single-layer PtTe2 supported on Ni(100) by ML-r²SCAN+rVV10 => ideal work of separation (unrelaxed) 1.89 J/m²
single-layer α-In2Se3 (octahedral In down) supported on Ir(100) by ML-r²SCAN+rVV10 => ideal work of separation (unrelaxed) 3.50 J/m²
monolayer Bi2Se3 on Rh(110) by ML-r²SCAN+rVV10 => ideal work of separation (unrelaxed) 3.55 J/m²
single-layer MoSe2 supported on 1T-TaSe2 by ML-r²SCAN+rVV10 => ideal work of separation (unrelaxed) 0.30 J/m²
single-layer ZrS3 supported on Sn(101) by ML-r²SCAN+rVV10 => ideal work of separation (unrelaxed) 0.34 J/m²
single-layer GaSe supported on Ni(111) by ML-r²SCAN+rVV10 => ideal work of separation (unrelaxed) 0.93 J/m²
single-layer α-In2Se3 (octahedral In down) supported on ZrSiS by ML-r²SCAN+rVV10 => ideal work of separation (unrelaxed) 0.33 J/m²
single-layer ZrSe2 supported on PtTe by ML-r²SCAN+rVV10 => ideal work of separation (unrelaxed) 0.30 J/m²
single-layer PtTe2 supported on PtTe by ML-r²SCAN+rVV10 => ideal work of separation (unrelaxed) 0.45 J/m²
single-layer PdS2 supported on NbN(100) by ML-r²SCAN+rVV10 => ideal work of separation (unrelaxed) 2.51 J/m²
monolayer PdSe2 on ZrN(100) by ML-r²SCAN+rVV10 => ideal work of separation (unrelaxed) 3.03 J/m²
single-layer BiOBr supported on AuAl2(111) by ML-r²SCAN+rVV10 => ideal work of separation (unrelaxed) 0.33 J/m²
single-layer BiOBr supported on Ru(11-20) by ML-r²SCAN+rVV10 => ideal work of separation (unrelaxed) 0.82 J/m²
single-layer phosphorene supported on HfN(100) by ML-r²SCAN+rVV10 => ideal work of separation (unrelaxed) 1.82 J/m²
single-layer WSSe (S side down) supported on Tl(0001) by ML-r²SCAN+rVV10 => ideal work of separation (unrelaxed) 0.45 J/m²
single-layer HfSe2 supported on Co(10-10) by ML-r²SCAN+rVV10 => ideal work of separation (unrelaxed) 1.08 J/m²
single-layer MoS2 supported on TiC(100) by ML-r²SCAN+rVV10 => ideal work of separation (unrelaxed) 0.47 J/m²
single-layer InSe supported on HfN(100) by ML-r²SCAN+rVV10 => ideal work of separation (unrelaxed) 2.21 J/m²
single-layer α-In2Se3 (tetrahedral In down) supported on RuO2(110) by ML-r²SCAN+rVV10 => ideal work of separation (unrelaxed) 0.40 J/m²
single-layer WSSe (S side down) supported on AuIn2(111) by ML-r²SCAN+rVV10 => ideal work of separation (unrelaxed) 0.42 J/m²
single-layer PbI2 supported on HfN(100) by ML-r²SCAN+rVV10 => ideal work of separation (unrelaxed) 1.74 J/m²
single-layer GaTe supported on Re(0001) by ML-r²SCAN+rVV10 => ideal work of separation (unrelaxed) 1.16 J/m²
single-layer BiOCl supported on V(110) by ML-r²SCAN+rVV10 => ideal work of separation (unrelaxed) 2.56 J/m²
monolayer SnS2 on ZrSiS by ML-r²SCAN+rVV10 => ideal work of separation (unrelaxed) 0.24 J/m²